# ML estimates for possibly hypothetical materials (not first-principles results)

When NiSrHfSi metallic glass (atomic ratio Ni:Sr:Hf:Si = 72:7:5:16) is calculated with ML-r²SCAN (remark: a learned potential made the glass), the formation energy is -0.27 eV/atom.
We ran ML-r2SCAN with HSE06 band edges on Mo on Ta's site in SrTa2O6 in Pbam (remark: further charges may be stable) and found that its transition level above valence band (+1/0) is 3.13 eV.
When C13H14Cl2I2O2RuS in P-1 is calculated with ML-HSE, the predicted band gap is 3.41 eV.
When a-SiB₀.₆₈₂N₀.₅₉₁ (mass density 2.934 g cm⁻³) is calculated with ML-r2SCAN+rVV10 (remark: a learned potential made the glass), the Young's modulus is 234 GPa.
When NiAl(110) on a LaGaO₃(120) (orthorhombic perovskite type) substrate is calculated with ML-r2SCAN+rVV10 (remark: this method failed a lab check), the work of separation is 1.34 J/m².
We ran ML-r²SCAN on CrFe₃IrPt₃Rh₈ in R3̄m and found that its formation energy is -0.15 eV/atom.
We ran ML-r2SCAN+rVV10 with HSE06 band edges on rhombohedral Bi₂Te₂Se(0001) with a hexagonal V₂AlC(0001) overlayer (remark: this method failed a lab check) and found that its electron barrier is -0.75 eV.
We ran ML-HSE06 + spin-orbit coupling on In0.8125Ga0.1875As/Al0.75Ga0.25As0.75P0.25 on AlAs0.9375P0.0625(001) (remark: this method failed a lab check) and found that its electron barrier from the first layer into the second is 0.70 eV.